Estimates, from a fitted model

Columns: ML-estimated band gap [electron volts]; ML-estimated modulus of compression [GPa]; ML-estimated volume per atom [Å^3]; ML-estimated characteristic Debye temperature [K]
Y2MgS4 | 3.31 70 24.2 310
Ba2LaAsO6 (Fm-3m, cubic) | 4.54 127 15.28 390
BiI0.2Br0.8 (C2/m, monoclinic) | 0.24 20.6 34.9 110
Ce3.84La0.16Se3O4 | 1.67 85 20.0 290
SrBa3Te4 | 3.16 33.7 40.8 180
Rb2Re0.08Tc0.92F6 (P-3m1, trigonal) | 3.04 27.1 16.38 230
Tm4Si1.25Ge0.75S3O7 | 3.51 130 14.16 400
V4S8Sn | 0.24 77 18.09 350
P63/mmc F2 | 6.33 3.87 15.11 160
CeZn3As3 | 0.33 67 21.5 280
Li6Eu3Si3Pd2Se16 | 1.45 40.4 23.0 210
LiInSe0.15S1.85 | 3.26 39.7 22.6 280
CsSb3O5 | 3.09 25.4 20.3 200
AgNbCl6 | 2.47 17.0 24.9 160
Ba0.3624Sr1.4496H2.618I (P-3m1, trigonal) | 3.04 28.5 21.5 240
Sr2GdGaTe5 | 1.20 33.4 32.7 180
SrMn2As1.92Sb0.08 | 0.91 47.4 23.5 280
CuBi0.22S2Sb0.78 | 1.22 49.2 21.0 250
Ba0.4Ca0.6IF | 5.86 28.2 26.5 190
P1 Tl8Sb21Al19Pb4O68 | 3.22 43.0 16.56 270
Ga1.8Ag0.4S2.6 | 2.88 52 21.3 290
Ba2BiRuS6 | 0.58 51 24.9 220
Gd2Ti2Se2O5 | 1.17 106 15.88 350
TlCr0.25Bi0.75SeS | 0.27 40.1 26.4 160